Neural-network predictions for known or invented materials (not first-principles results):

Formula & Space group & Method & Result \\
\hline
As2 Se1 Te2 & R$\bar{3}$m & ML-r2SCAN meta-GGA & electronic permittivity 31.2 \\
aluminum chromium gallium oxide (AlCr$_4$GaO$_9$) & Immm & ML-HSE06 hybrid DFT & electronic permittivity 4.29 \\
GaFe3Sn4F28 & R-3 & ML-HSE06 hybrid DFT & electronic permittivity 2.30 \\
Ge1 La2 O10 Sb1 Y1 & P312 & ML-r2SCAN meta-GGA & electronic permittivity by r2SCAN 3.97 \\
B2 S4 Sn1 & Cccm & ML-r2SCAN meta-GGA & electronic permittivity by r2SCAN 7.71 \\
sodium calcium iodide (NaCa$_2$I$_5$) & Cmcm & ML-r2SCAN meta-GGA & electronic permittivity by r2SCAN 3.22 \\
Mg2 Np1 O8 Pt1 Sr1 & I$\bar{4}$2d & ML-r2SCAN meta-GGA & electronic permittivity 5.42 \\
Ga1 Hg2 I1 S3 & Cm & ML-r2SCAN meta-GGA & electronic permittivity by r2SCAN 6.30 \\
N1 Nb5 O14 Sr3 & Pc & ML-HSE06, on the structure from r2SCANh & electronic permittivity in HSE06 4.78 \\
Au1 C1 Dy2 Nd1 O6 S1 & P$\bar{1}$ & ML-HSE06 hybrid DFT & electronic permittivity 4.17 \\
copper tantalum niobium sulfide (Cu$_{15}$TaNb$_4$S$_{20}$) & P$\bar{4}$ & ML-r2SCAN meta-GGA & electronic permittivity 6.29 \\
potassium aluminum vanadium fluoride (KAlVF$_6$) & Imma & ML-HSE06 hybrid DFT & electronic permittivity 1.98 \\
F4 Fe4 O16 S3 Se1 & P$\bar{1}$ & ML-HSE06 hybrid DFT & electronic permittivity 2.92 \\
magnesium iron oxide (MgFe$_3$O$_6$) & R3 & ML-r2SCAN+U and HSE06 & electronic permittivity 6.94 \\
Ga2 Sb2 Si3 & Cmm2 & ML-r2SCAN and r2SCAN+rVV10 & electronic permittivity 13.3 \\
KDyO2 & Pmm2 & ML-r2SCAN meta-GGA & electronic permittivity 3.42 \\
copper rhenium oxide (CuReO$_4$) & P$\bar{1}$ & ML-HSE06 hybrid DFT & electronic permittivity 4.25 \\
sodium barium chloride (Na$_2$BaCl$_4$) & P2$_1$/c & ML-r2SCAN meta-GGA & electronic permittivity by r2SCAN 2.64 \\
lutetium magnesium fluoride (Lu$_2$MgF$_8$) & C2/m & ML-HSE06 hybrid DFT & electronic permittivity 2.24 \\
As4 Ga4 Mg1 S1 & Cm & ML-r2SCANh & electronic permittivity 8.6 \\
Ba3CrW2O9 & C2 & ML-r2SCAN+U and HSE06 & electronic permittivity 5.76 \\
sodium titanium oxide (NaTi$_8$O$_{13}$) & P1 & ML-r2SCANh & electronic permittivity 6.14 \\
hafnium molybdenum oxide (Hf$_3$MoO$_9$) & P$\bar{1}$ & ML-r2SCAN meta-GGA & electronic permittivity by r2SCAN 4.94 \\
S7 Se3 Si2 Zn4 & I2$_1$2$_1$2$_1$ & ML-r2SCAN meta-GGA & electronic permittivity by r2SCAN 5.79 \\
BaPtO₃ & R3c & ML-r2SCAN meta-GGA & electronic permittivity 7.79 \\
As1 F3 & Pnma & ML-r2SCAN meta-GGA & electronic permittivity by r2SCAN 2.34 \\
potassium tungsten sulfide (K$_2$WS$_4$) & P$\bar{4}$2m & ML-r2SCAN and r2SCAN+rVV10 & electronic permittivity 4.03 \\
zinc tin oxide (ZnSn$_2$O$_5$) & Cmcm & ML-r2SCAN meta-GGA & electronic permittivity 3.92 \\
Nb1 O5 P1 & P2$_1$2$_1$2$_1$ & ML-r2SCANh & electronic permittivity 3.52 \\
S3 Se1 Zr1 & P1 & ML-r2SCAN and r2SCAN+rVV10 & electronic permittivity 7.32 \\
Rb2KPaO4 & P2/m & ML-r2SCAN and HSE06 & electronic permittivity 3.08 \\
cadmium zinc selenide (Cd$_2$ZnSe$_3$) & Pna2$_1$ & ML-r2SCAN meta-GGA & electronic permittivity by r2SCAN 6.40 \\